In$_4$MnMgSe$_8$ in R3m was studied in ML-r2SCAN+rVV10, where its formation energy equals -0.82 eV per atom.
Within ML-r2SCAN, ZrSi on a ZnO(0001) substrate is found to have an interface energy of -2.32 J/m².
Within ML-r2SCAN+rVV10, a-Sc$_2$O$_3$-Li$_2$O (molar ratio 96:4) (remark: a learned potential made the glass) is found to have a Young's modulus of 135 GPa.
The (02-21) face of TiAlTmSrO$_6$ in R3 was studied in ML-r2SCAN, where its surface energy equals 1.49 J/m².